# Approximate values from a learned model for known or invented materials (not simulated directly)

cubic HfW2(110)/rhombohedral RbYS2(10-14) interface by ML-r2SCAN+rVV10 (remark: this method failed a lab check) => work of interfacial separation 1.64 J m⁻²
F-43m InAs(110) on P-1 HfZrO4(110) [baddeleyite (110)] by ML-r2SCAN+rVV10 (remark: this method failed a lab check) => work of interfacial separation 0.69 J m⁻²
trigonal Ge2Sb2Te5(0001)/orthorhombic Sb2S3(100) interface by ML-r2SCAN+rVV10 (remark: this method failed a lab check) => work of interfacial separation 0.26 J m⁻²
hexagonal LaGa2(10-12)/InSe(0001) [P-6m2] interface by ML-r2SCAN+rVV10 (remark: this method failed a lab check) => work of interfacial separation 1.35 J m⁻²